cubic Zn14Ir3Pd2Pt21 in Fm-3m was studied in ML-r2SCAN+rVV10, where its estimated band gap equals 0.0 eV.

orthorhombic Cu4MgIn3 in Pmma was studied in ML-r2SCAN, where its estimated band gap equals 0.0 eV.

Within ML-r2SCAN, monoclinic KOH·H2O in P21/c (remark: without LO-TO splitting) is found to have a highest zone-center phonon frequency of 3617 cm-1.

Within ML-r2SCAN+rVV10, monolayer ZrS2 on Td-WTe2 is found to have a unrelaxed work of separation of 0.3 J/m².

Within ML-r2SCAN on a learned potential's paths, Ir vacancy hopping in orthorhombic Mg3Ir2In in Cmmm (path: the easiest) is found to have a migration barrier of 2.2 eV.

Zn diffusing interstitially in orthorhombic ZnGeN2 in Pna21 (ion charge: 2, path: the easiest) was studied in ML-r2SCAN on a learned potential's paths, where its migration barrier equals 0.2 eV.

the In0.1875Ga0.8125As/Al0.4375Ga0.5625As0.5Sb0.5 heterojunction, coherently strained to (001)-oriented Al0.25Ga0.75As was studied in ML-HSE06+SOC (remark: this method failed a lab check), where its electron barrier from the first layer into the second equals 0.5 eV.

Ag4Zn7Al4CaTe16 in I-4 was studied in ML-HSEsol, where its formation energy equals -0.6 eV/atom.